TiMo2N3 in P-1 by ML-r2SCAN meta-GGA => energy of formation -0.96 eV per atom
La6TaV5Ga4Ge2N5 in C2/m by ML-r2SCAN meta-GGA => energy of formation -1.04 eV per atom
Mg5Fe8Co12Ge10 in C2/m by ML-r2SCAN meta-GGA => energy of formation -0.10 eV per atom
BaCaY in Cmcm by ML-r²SCAN+rVV10 => energy of formation 0.07 eV per atom